Approximate values from a learned model for possibly hypothetical materials (not calculations).

| compound | space group | theory | remark | highest zone-center phonon [cm-1] |
|---|---|---|---|---|
| tetragonal Ca<sub>24</sub>Zn<sub>3</sub>Pt<sub>4</sub>Rh<sub>2</sub> | I4/mmm | ML-DFT (r2SCAN) | without LO-TO splitting | 225 |